1. silver magnesium gallium selenide AgMgGaSe3 (Cm), substitutional Ba on the Ag site: ML-HSE (remark: further charges may be stable) E(+1/0) - E_VBM 1.30 eV